Estimates, from a fitted model

For each compound: ML-estimated elastic modulus [GPa]; ML-estimated thermal conductivity [W/(m K)]
Mn2.5392Zr0.2208Fe0.21Pt1.03, 180 7.8
SrRh, 57 30.7
CuCrSeO, 90 1.36
In1.3Yb0.7Si2O7, 190 4.78
P15H24CrO3, 17 2.78
CeLuMoC3, 210 7.2
Zr0.9W0.1C, 410 21.0
Dy4.27Mg0.73Co, 62 0.87
Ta3Si, 270 12.5
Ni0.94Fe2.06, 150 64
Fe2CrSi2, 310 7.6
Ti2V2C3Br, 260 16.9
Ca3Al2Si3, 90 6.2
Ba3MnIn3N3, 59 1.51
Hf0.95Ti0.05C, 440 32.3
Ti0.2Zr0.8C0.98, 410 30.3
yttrium pentaborate (YB5O9), 200 6.5
Sr(LiO)2, 130 6.4
CCr0.0126Ta0.43Ti0.36V0.1974, 500 18.0
Ti0.7Mn2.3, 190 14.1
La5Ga4, 62 1.10
Ir4LaMn, 200 8.1
LaNbTaMnVC5, 320 9.2
SrSnSb, 51 10.3